Estimates for ideal, clean interfaces

Formula  Functional  Remark  Interfacial work of separation [J m⁻²]
tetragonal ZrH2(101) on an orthorhombic Sr3P4(100) substrate  ML-r2SCAN+rVV10  this method failed a lab check: work of separation  1.34
cubic LuPd(110) on a WC-type ZrTe(11-20) substrate  ML-r2SCAN+rVV10  -  1.81
hexagonal Pt2Si3(0001) on a cubic Pd3Sn(100) substrate  ML-r2SCAN+rVV10  -  3.56
cubic MgSe2(100) on a chalcopyrite-type ZnSnSb2(100) substrate  ML-r2SCAN+rVV10  -  0.48
orthorhombic Pd3Te2(010) on a cubic PbSe(100) substrate  ML-r2SCAN+rVV10  this method failed a lab check: work of separation  0.93
CrB-type TaB(010) on a cubic NiAl(110) substrate  ML-r2SCAN+rVV10  -  4.34
tetragonal Pt3Ge(101) on a β-Ta2N(11-2-1) substrate  ML-r2SCAN+rVV10  -  4.1
tetragonal Mo3B2(201) on a cubic MgRh2O4(110) substrate  ML-r2SCAN+rVV10  this method failed a lab check: work of separation  3.96